1. Tl2In2Cu6Mo3S16 (I-42m): ML-r2SCAN+rVV10 universal anisotropy index A^U 0.98
2. Cr(110) on LaGaO3(010) (orthorhombic perovskite structure): ML-r2SCAN+rVV10 (remark: this method failed a lab check) Young's contact angle 94 degrees
3. Zn2SeS (P-4m2): ML-DD-r2SCANH with spin-orbit coupling DD-r²SCANH direct–fundamental gap difference Eg,dir − Eg 0.001 eV
4. RbPaOS2 (P2_1/m), at a temperature of 300 K: ML-r2SCAN+rVV10 lattice component of thermal conductivity (κl) 1.34 W m⁻¹ K⁻¹
5. InAs1−xPx (x = 0.5)–In0.6875Al0.3125As0.1875P0.8125 heterointerface, coherently strained to (001)-oriented GaAs: ML-HSE06 + SOC estimated band gap of In0.6875Al0.3125As0.1875P0.8125 1.90 eV
6. TlAgB4SeS7 (Cc): ML-r2SCAN+rVV10 and r2SCAN max. shear d coefficient 12.8 pC/N
7. In4Au5As (C2/m): ML-r²SCAN largest intraband plasma frequency 6.02 eV
8. BaAgInTe3 (Cmcm): ML-r2SCAN+rVV10 Debye characteristic temperature from the first moment of the phonon spectrum 162 K
9. TlSbSe3 (C2/m): ML-r2SCAN + SOC spin-splitting energy ΔE (CB) 0.0 meV
10. Ti3Nb2Mn5 (Cm): ML-r²SCAN saturation magnetization 0.196 T
11. Mg7Ag2Nb (I4/mmm): ML-r²SCAN Fermi-level DOS including spin-orbit effects 0.405 per eV per atom
12. neodymium sesquitelluride (Nd2Te3) (Fddd): ML-r2SCAN+rVV10 stiffness matrix element C44 18.4 GPa
13. Sc4In6Ag10Te5Se15 (P-1): ML-r2SCAN+rVV10 estimated Eg^dir 1.03 eV
14. SrMgZn2Si2 (Pmn2_1): ML-r²SCAN ε2 at 633 nm 20.9
15. ZrAuFe5 (P4/mmm): ML-r²SCAN 550 nm reflectance 56.9 %
16. CsRb5ZrSnTe7 (P1), at a temperature of 300 K: ML-r2SCAN+rVV10 wavenumber below which vibrational modes carry 90% of the heat current 54.4 cm⁻¹
17. La2Pt9Bi (P4/mmm): ML-r²SCAN ε2 at 633 nm 26.6
18. Sr3La4MnFePt31 (C2/m): ML-r²SCAN density 15.9 g cm⁻³
19. K2RbBaLa2TaO12 (C2/c): ML-r2SCAN+rVV10 E_coh 5.45 eV/atom
20. Sc2FeCo2 (Immm): ML-r²SCAN lowest Drude plasma frequency 2.38 eV
21. Ta6Al2BAs3 (P6_3/mmc): ML-r²SCAN lowest bare plasma energy over all polarisations 2.12 eV
22. SrCa2Sn2 (I4/mmm): ML-r²SCAN ε2 at 633 nm 17.6
23. Sc2GeSe (R-3m): ML-r²SCAN volume-normalised absorption cross-section of a small spherical particle in water over 400–700 nm 15.5 μm²/μm³
24. LaY2Sn3 (C2/m): ML-r2SCAN+rVV10 density 6.42 g cm⁻³